A fitted model's guesses

Compound  Symmetry  Case  Theory  Remark  Result
ordered ZnSe₀.₇₅S₀.₂₅  No. 123  -  ML-r2SCAN+rVV10  without LO-TO splitting  highest Γ-point phonon frequency 290 1/cm
amorphous Al4Te68Se28  -  -  ML-r2SCAN+rVV10  a learned potential made the glass  Young's modulus of elasticity 18.4 GPa
CaCo₄Ge₆ (101) surface  No. 121  -  ML-RPBE  -  OOH adsorption energy (RPBE) 2.54 eV
Sc₂Zn  No. 62  -  ML-r²SCAN  -  E_form -0.29 eV atom⁻¹
Rb₃Ca₂P₄H₇  No. 119  -  ML-r²SCAN  without LO-TO splitting  highest Γ-point phonon frequency 2601 1/cm
ML MoSSe (Se side down) contacted by VSe₂  -  -  ML-r2SCAN+rVV10  -  unrelaxed W_sep 0.32 J m⁻²
AlInP₂(100) [zincblende (110)]/tetragonal ZrO₂(001) interface  -  -  ML-r2SCAN+rVV10 with HSE06 band edges  -  valence band discontinuity ΔEv (positive if higher in AlInP₂) 3.56 eV
BaMn2O2  I41/amd  (103) surface  ML-r²SCAN  -  surface energy σ 0.73 J m⁻²